The following values are all machine-learning estimates of the named functional's results, rather than calculations or measurements. Some random noise has been added.

What does ML-estimated HSE give for the pairing energy (neutral pair from neutral constituents, > 0 is attractive) of C on Zr's site next to Ga on Zr's site in HfZrO4 (Pc, an ordered alloy)? about 0.5 eV.
Going by ML-estimated HSE, the binding energy (isolated defects minus complex) for neutral defects for the Se_Te-S_i associate in zinc-blende ZnTe should be 0.3 eV.
Note on In on Al's site next to Pt on Al's site in theta-Al2O3 (C2/m): binding energy (positive if they attract) (between neutral defects) with ML-estimated HSE is 0.00 eV.
The ML-estimated HSE data give the Eb (neutral pair from neutral constituents, energy released on pairing) for the Bi-Hf pair (Bi_O–Hf_Ge) in rutile germanium oxide (P4₂/mnm) as -0.74 eV.
The ML-estimated HSE complex binding energy (neutral defects, isolated defects minus complex) for the complex formed by a substitutional Zr impurity at the Ga site and a Ga vacancy defect in zinc-blende GaAs (F-43m) is 1.52 eV.
Turning to the nearest-neighbour pair of vanadium on the W sublattice and a vacant W site in 1L-WS₂ (remark: all defects neutral), the ML-estimated HSE defect-defect binding energy amounts to about 0.54 eV.
Based on ML-estimated HSE, the binding energy E_b (positive means attraction) for neutral defects for a Vac_As-B_i pair in zincblende boron arsenide is estimated at about 5.5 eV.
Modelling Ge on Ce's site next to Ru on Ce's site in ceria (CeO2) (Fm-3m) with ML-estimated HSE, one finds that the binding energy of the complex for neutral defects (> 0 is attractive) is 0.3 eV.
Modelling the Cu-O pair (Cuᵢ–Oᵢ) in α-tin monoxide with ML-estimated HSE, one finds that the binding energy (neutral pair from neutral constituents, isolated defects minus complex) is about -0.2 eV.
As for interstitial N next to interstitial W in HfSiO4 (I41/amd), the binding energy (positive if they attract) (between neutral defects) with ML-estimated HSE comes out at about 6.15 eV.
Result for interstitial Al next to interstitial Ti in rhombohedral LaAlO3 (R-3c), ML-estimated HSE level, pair binding energy (> 0 is attractive) for neutral defects: 0.60 eV.
ML-estimated HSE E_b (positive = bound) for neutral pair from neutral constituents for a vacancy–Sc defect pair (V_Si–Sc_Si) in 4H-silicon carbide: 2.7 eV.
The value we adopt for the ML-estimated HSE neutral-state binding energy of Cu on the W sublattice and substitutional Cl on the S site side by side in 1L-WS₂ is about 2.9 eV.
We consider 1L-WSe₂ containing the Te_Se substitutional defect and a single Br atom replacing Se as nearest neighbours, for which the ML-estimated HSE association energy (energy released on pairing, with all species neutral) is about 0.3 eV.
If you need the binding energy (positive if they attract) (between neutral defects) for a pair made of interstitial Mo and interstitial Co (Mo(i)–Co(i)) in 4H-SiC, ML-estimated HSE gives about 2.2 eV.
The ML-estimated HSE binding energy (positive if they attract) (between neutral defects) for interstitial Pd next to interstitial vanadium in 2H-WSe2 (P63/mmc) is about 0.81 eV.
